Machine-learning estimates, not calculations

[ML-estimated HSE06] zinc-blende ZnSe, single C atom replacing Se immediately neighbouring N at a site normally held by Se (remark: shallow levels aren't counted): E_C − ε(-1/-2) = 1.31 eV
[surrogate r2SCAN] Al2O3, interstitially diffusing As in the +3 charge state, corundum: long-range migration barrier = 2.97 eV